According to ML-r2SCAN+rVV10, the (101̄0) surface plane of Sr₂AgAuSb₂ (P6̄m2, No. 187) has a surface energy per unit area of 0.90 J m-2.
At the ML-RPBE level, the (021) surface plane of Sc₁₂FeAl₃ (Cmmm, No. 65) shows a DFT-RPBE adsorption energy E_ads of H of -1.03 eV.
At the ML-r2SCAN+rVV10 level, the monoclinic CuAl(112̄)/trigonal CaMg₂Bi₂(101̄1) interface (remark: this method failed a lab check) shows an ideal work of separation of 1.18 J m-2.
At the ML-r2SCAN with hybrid band edges level, Si with an AlHoO₃ overlayer (remark: a learned potential made the glass; this method failed a lab check; 4f levels left out) shows a conduction-band offset ΔEc (AlHoO₃ relative to Si) of 1.71 eV.
According to ML-r²SCAN, a Ta₂Se contact on AlGaN₂(0001) has an interfacial energy of 0.56 J m-2.
At the ML-r²SCAN level, the (100) surface plane of Y₂MnNi₃P₄ (P4̄m2, No. 115) shows a surface energy per unit area of 1.26 J m-2.
At the ML-r²SCAN level, NbCrCo2 (P4/mmm) shows a ΔEf of 0.02 eV/atom.
According to ML-HSE06, Sr₂TiWO₆ (P1̄, No. 2) has an electronic part of the relative permittivity (εel) of 6.97.
At the ML model of the study of adsorption in HSE06+D4 (starting from r2SCAN+rVV10's structures) level, the (011) surface plane of BaSnO₃ (C2/c, No. 15) shows an energy of adsorption of oxygen from D4-corrected HSE06 of 2.80 eV.
According to ML-r2SCAN+rVV10, F-43m CdTe(110) on Cc Ga2Se3(010) (remark: this method failed a lab check) has an ideal work of separation of 0.32 J m-2.
According to ML-r²SCAN, Cu₅(SeO₃)₄Br₂ (P2₁/c, No. 14) has a hole effective mass of 8.6 m_e.
According to ML-r2SCAN+rVV10, the rock-salt NdTe(100)/trigonal CaMg₂Sb₂(0001) interface (remark: this method failed a lab check) has an ideal work of separation of 0.74 J m-2.